Crystal & Theory & Remark & Result \\
\hline
amorphous Si$_{0.65}$Al$_{0.31}$La$_{0.04}$O$_{1.82}$ & ML-r2SCAN meta-GGA & a learned potential made the glass & estimated energy gap including band tails 4.44 eV \\
amorphous silicon tantalum magnesium oxynitride (Si$_{0.85}$Ta$_{0.1}$Mg$_{0.05}$O$_{1.455}$N$_{0.364}$) & ML-HSE06 hybrid DFT & a learned potential made the glass & estimated energy gap including band tails 3.83 eV \\
amorphous Si$_{0.53}$Y$_{0.31}$Mg$_{0.16}$O$_{1.69}$ & ML-r2SCAN meta-GGA & a learned potential made the glass & estimated energy gap including band tails 4.61 eV \\
amorphous Si$_{0.97}$Mg$_{0.03}$O$_{1.97}$ & ML-HSE06 hybrid DFT & a learned potential made the glass & estimated energy gap including band tails 6.18 eV \\
amorphous Si51Sr27Ta22 oxide & ML-HSE06 hybrid DFT & a learned potential made the glass & estimated energy gap including band tails 5.18 eV \\
amorphous S$_{0.59}$Si$_{0.23}$As$_{0.18}$ & ML-r2SCAN+D3 & a learned potential made the glass & estimated band gap E$_{g}$ excluding band-tail states 2.57 eV \\
amorphous Ga11Si4Te53S32 & ML-r2SCAN+D3 & a learned potential made the glass & estimated band gap E$_{g}$ excluding band-tail states 1.06 eV \\
amorphous Te$_{0.95}$As$_{0.05}$ & ML-HSE06 hybrid DFT & a learned potential made the glass & estimated band gap E$_{g}$ excluding band-tail states 1.10 eV \\
amorphous S$_{0.68}$Sb$_{0.18}$Ga$_{0.14}$ & ML-r2SCAN+D3 & a learned potential made the glass & estimated band gap E$_{g}$ excluding band-tail states 1.49 eV \\
amorphous S88Mg12 oxynitride with 22% N & ML-HSE06 hybrid DFT & a learned potential made the glass & estimated energy gap including band tails 4.35 eV \\
amorphous Sb76Zn24 oxynitride with 38% N & ML-HSE06 hybrid DFT & a learned potential made the glass & estimated energy gap including band tails 2.60 eV \\
amorphous S$_{0.46}$Si$_{0.36}$Sb$_{0.18}$ & ML-HSE06 hybrid DFT & a learned potential made the glass & estimated band gap E$_{g}$ excluding band-tail states 2.27 eV \\
amorphous Te$_{0.55}$As$_{0.33}$Si$_{0.07}$Ga$_{0.05}$ & ML-r2SCAN+D3 & a learned potential made the glass & estimated band gap E$_{g}$ excluding band-tail states 1.08 eV \\
amorphous lanthanum germanium oxynitride (La$_{0.63}$Ge$_{0.37}$O$_{0.878}$N$_{0.538}$) & ML-r2SCAN meta-GGA & a learned potential made the glass & estimated energy gap including band tails 2.73 eV \\
amorphous Se$_{0.62}$S$_{0.16}$Si$_{0.13}$Sb$_{0.09}$ & ML-r2SCAN+D3 & a learned potential made the glass & estimated band gap E$_{g}$ excluding band-tail states 1.67 eV \\
amorphous Si79Ti21 oxynitride with 24% N & ML-r2SCAN meta-GGA & a learned potential made the glass & estimated energy gap including band tails 2.08 eV \\